ML-HSE gives SrCa4MgW2N8 (Pmn2_1) an estimated minimum direct energy gap of 3.80 eV.
ML-r2SCAN+U predicts that Th2Fe2O7 (Fd-3m) has an estimated minimum direct energy gap of 2.42 eV.
ML-HSE predicts that HgCd2Be2S5 (P2/c) has an estimated minimum direct energy gap of 2.61 eV.
ML-r²SCAN predicts that Li6V3Sb4Ru3O24 (P3) has an estimated minimum direct energy gap of 0.40 eV.
ML-r2SCAN+U+rVV10 gives Cs2NaCrCl6 (Fm-3m) an estimated minimum direct energy gap of 2.76 eV.
ML-r2SCAN+rVV10 gives Ti(SCN)2 (C2/m) an estimated minimum direct energy gap of 0.94 eV.
ML-HSE predicts that K2ZnSiO4 (Fddd) has an estimated minimum direct energy gap of 5.29 eV.
ML-r²SCAN predicts that InF3 (P6/mmm) has an estimated minimum direct energy gap of 5.08 eV.
ML-HSE gives Ge3Te2S (Imm2) an estimated minimum direct energy gap of 0.54 eV.
ML-r2SCAN+U predicts that Sr2NiWO6 (P2_1/c) has an estimated minimum direct energy gap of 3.51 eV.
ML-r²SCAN predicts that K2Sr8Te9 (R-3m) has an estimated minimum direct energy gap of 2.42 eV.
ML-HSE gives Y2NBr3 (C2/m) an estimated minimum direct energy gap of 2.97 eV.
ML-HSE predicts that Cr6Cd2O2(O2)3 (R3m) has an estimated minimum direct energy gap of 1.77 eV.
ML-HSE gives Ba3Ga(BO3)3 (R-3) an estimated minimum direct energy gap of 6.21 eV.
ML-r²SCAN gives Mg2Zn2CrN4O (C2) an estimated minimum direct energy gap of 1.23 eV.
ML-HSE gives C8H13SrO2 (P21) an estimated minimum direct energy gap of 4.97 eV.
ML-r²SCAN gives K17Na7V7GaO31 (Pnnm) an estimated minimum direct energy gap of 3.66 eV.
ML-HSE gives YSc3Se6 (P2_1/m) an estimated minimum direct energy gap of 1.13 eV.
ML-HSE gives IrOsSbTeS2 (P21) an estimated minimum direct energy gap of 1.71 eV.
ML-HSE predicts that Te2BiSbS5 (P-1) has an estimated minimum direct energy gap of 1.30 eV.
ML-HSE gives Na2B(OH)4I (P4/nmm) an estimated minimum direct energy gap of 5.50 eV.
ML-r2SCAN+rVV10 gives Ge4H10O6Zn (P2_1) an estimated minimum direct energy gap of 4.22 eV.
ML-HSE gives KMg5Si2Sb (P4_2/mnm) an estimated minimum direct energy gap of 0.73 eV.
ML-HSE gives Be5Zn2As2Te4 (P-3m1) an estimated minimum direct energy gap of 2.08 eV.